{"formula": "orthorhombic InGaN2 (010) [wurtzite (10-10)] covered by tetragonal calcium peroxide (001)", "xc": "ML-r2SCAN+rVV10 with HSE06 band edges", "hole barrier from the film into the substrate [eV]": -1.09}
{"formula": "I41/amd Mo2N(001) on I-4 ZnIn2Se4(100)", "xc": "ML-r2SCAN+rVV10 with HSE06 band edges", "remark": "this method failed a lab check", "φ_Bn [eV]": 0.65}
{"formula": "monoclinic Pb2NiCa7O10", "sg": "P21/c", "xc": "ML-r2SCAN+rVV10", "formation energy per atom [eV per atom]": -2.64}
{"formula": "monoclinic Hg5Cd4Ca6F30", "sg": "P21", "case": "(011) facet, from the bulk band edges", "xc": "ML-r2SCAN", "IP [eV]": 7.78}
{"formula": "hexagonal Sn3Au2IrNa3", "sg": "P-62m", "case": "(30-31) facet", "xc": "ML-r2SCAN", "surface energy per unit area [J/m2]": 0.66}
{"formula": "cubic IrTlBa2O6", "sg": "Fm-3m", "xc": "ML-PBEsol", "resistivity ρ at 300 K [uOhm cm]": 124}
{"formula": "orthorhombic TcTi3", "sg": "Immm", "xc": "ML-r2SCAN", "formation energy per atom [eV per atom]": -0.31}
{"formula": "P4/nmm LaCuOS(001) on F-43m BeS(100)", "xc": "ML-r2SCAN+rVV10 with HSE06 band edges", "hole barrier from the film into the substrate [eV]": 0.99}
{"formula": "Mn4Ir3Ag", "sg": "R-3m", "xc": "ML-r2SCAN", "shear modulus [GPa]": 86}
{"formula": "Pd2Ga/gallium nitride (0001) stack", "xc": "ML-r2SCAN with HSE06 band edges", "remark": "this method failed a lab check", "φ_Bn [eV]": 1.10}
{"formula": "β-(Al0.75Ga0.25)2O3–β-AlGaO3 heterointerface on a (−201) β-Al0.5Ga1.5O3 substrate", "xc": "an ML model of a dielectric-dependent hybrid + spin-orbit coupling", "remark": "this method failed a lab check", "hole barrier from the first layer into the second layer [eV]": -0.18}
{"formula": "tetragonal OsMoZn3Gd2", "sg": "I4/mmm", "xc": "ML-r2SCAN", "estimated band gap E_g [eV]": 0.00}
{"formula": "orthorhombic Hf3SbS", "sg": "Cmcm", "case": "(130) facet", "xc": "ML-r2SCAN", "surface energy per unit area [J/m2]": 0.89}
{"formula": "Rb4MnVAgF12", "sg": "P-1", "xc": "ML-r2SCAN+U", "estimated band gap E_g [eV]": 0.56}
{"formula": "monoclinic IrY2O6", "sg": "P21/c", "case": "(011) facet, from the bulk band edges", "xc": "ML-HSE06", "IP [eV]": 6.85}
{"formula": "indium oxide (110) (bixbyite type)–tin (100) interface", "xc": "ML-r2SCAN+rVV10", "remark": "this method failed a lab check", "ideal work of separation [J/m2]": 1.07}
{"formula": "interface between amorphous Y0.9Al0.1O1.5 and Ga2AsP", "xc": "ML-r2SCAN with hybrid band edges", "remark": "a learned potential made the glass; this method failed a lab check", "conduction band offset (CBO, the insulator relative to the semiconductor) [eV]": 1.44}
{"formula": "tetragonal Rh5HfTi4", "sg": "P4/mmm", "xc": "ML-r2SCAN, quasi-harmonic to first order", "r²SCAN orientation-averaged coefficient of linear thermal expansion at room temperature [10⁻⁶/K]": 9.3}
{"formula": "cubic sodium hydride (100) covered by orthorhombic barium germanate (001)", "xc": "ML-r2SCAN+rVV10 with HSE06 band edges", "hole barrier from the film into the substrate [eV]": -2.01}
{"formula": "monoclinic EuHBr (europium hydride bromide)", "sg": "P2/c", "xc": "ML-HSE06", "optical permittivity ε_opt": 4.07}
{"formula": "Be2Si2SbAs3", "sg": "Pc", "xc": "ML-r2SCAN", "formation energy per atom [eV per atom]": -0.19}
{"formula": "orthorhombic Ru2BaS2", "sg": "Cmcm", "xc": "ML-r2SCAN", "resistivity ρ at 300 K [uOhm cm]": 84}
{"formula": "tetragonal AuB3P2S2", "sg": "P-4m2", "case": "(114) facet", "xc": "ML-r2SCAN", "IP [eV]": 5.34}
{"formula": "tin (101)–1L-PtSe2 interface", "xc": "ML-r2SCAN+rVV10", "rigid work of separation [J/m2]": 0.48}
{"formula": "tetragonal Pt2YSi2", "sg": "P4/nmm", "case": "(001) facet", "xc": "ML-RPBE", "E_ad of H using RPBE [eV]": -0.37}
{"formula": "triclinic MnHf3O8", "sg": "P-1", "case": "vacancy-mediated oxygen self-diffusion, ion charge: -2, path: the easiest", "xc": "ML-r2SCAN on a learned potential's paths", "migration barrier [eV]": 0.89}
{"formula": "Nb3VC2As2", "sg": "P3m1", "xc": "ML-r2SCAN", "estimated band gap E_g [eV]": 0.00}
{"formula": "P-31m Ta2N(10-10) on 6H SiC(10-10)", "xc": "ML-r2SCAN+rVV10 with HSE06 band edges", "remark": "this method failed a lab check", "φ_Bn [eV]": 1.47}
{"formula": "trigonal ZrZnN2", "sg": "P3m1", "case": "temp. 300 K", "xc": "ML-r2SCAN", "isotopically pure lattice thermal conductivity [W/(m K)]": 8.3}
{"formula": "amorphous Si82Y12Ti6 oxynitride with 23% N", "xc": "ML-HSE06", "remark": "a learned potential made the glass", "estimated band gap E_g including band-tail states [eV]": 3.67}
{"formula": "P3121 Se(10-10) on R-3 ZnSnF6(01-12)", "xc": "ML-r2SCAN+rVV10 with HSE06 band edges", "hole barrier from the film into the substrate [eV]": 5.74}
{"formula": "orthorhombic Ir2CuSi", "sg": "Pnma", "case": "interstitial iridium (Ir_i) diffusion, path: the easiest", "xc": "ML-r2SCAN on a learned potential's paths", "migration barrier [eV]": 0.86}